Values estimated by a neural network for materials that may not exist.

Compound & Space group & Case & Theory & Remark & Result \\
\hline
crystalline WZr in contact with amorphous SiO2 & - & - & ML-DFT (r2SCAN) & a learned potential made the glass; this method failed a lab check & Φm,eff 3.7 eV \\
Ra3Li2ThTe3Au6S6 & Fddd, No. 70 & temp. 300 K & ML-DFT (r2SCAN) & - & isotopically pure κph 0.6 W m-1 K-1 \\
Hf2Ga on AlGaSb2(110) & - & - & ML-DFT (r2SCAN) & - & interface energy 0.7 J/m² \\
Rh & Fm-3m & dilute Ge solute & ML-DFT (r2SCAN) & - & solution enthalpy referenced to the pure solute element -0.8 eV \\
AlSb & P63mc & - & ML-hybrid DFT (HSE06) & - & predicted electronic band gap 1.7 eV \\
amorphous phosphorus pentoxide & - & - & ML-r²SCAN+rVV10 & a learned potential made the glass & density (d) 2.6 g/cm³ \\
Sn2Ru8Fe2Ti5Ge3 & C2/m, No. 12 & - & ML-r²SCAN+rVV10, quasi-harmonic to first order & - & mean linear thermal expansion coefficient at room temperature from r2SCAN 7 ppm/°C \\
a-Ga0.43S0.24Sb0.17Te0.16 & - & - & ML-r²SCAN with HSE06's shift & a learned potential made the glass; this method failed a lab check & predicted E_Tauc 0.8 eV \\
Zn2InAsTe2 & P3m1 & - & ML-r²SCAN+rVV10 & - & B0 54 GPa \\
a-Y0.53Si0.29Mg0.18O1.55 & - & - & ML-DFT (r2SCAN) & a learned potential made the glass & formation energy -3.4 eV atom⁻¹ \\
La4SnSiO2 & P2/m & - & ML-hybrid DFT (HSE06) & - & predicted electronic band gap 0.0 eV \\
Im-3m Fe(110) on Pnma BaCu2S2(001) & - & - & ML-r²SCAN+rVV10 with HSE06 band edges & this method failed a lab check & φBn 1.3 eV \\
Zn11Cl2O18 & P-31m, No. 162 & - & ML-DFT (r2SCAN) & - & B0 150 GPa \\
Na2BeP3F13 & P-1 & - & ML-hybrid DFT (HSE06) & - & predicted electronic band gap 6.7 eV \\
Cu2BiLa3Te8 & P4mm, No. 99 & - & ML-DFT (r2SCAN) & - & predicted electronic band gap 0.0 eV \\
a-Si0.52Zn0.25Al0.18B0.05O1.64 & - & - & ML-r²SCAN+rVV10 & a learned potential made the glass & formation energy -2.7 eV atom⁻¹ \\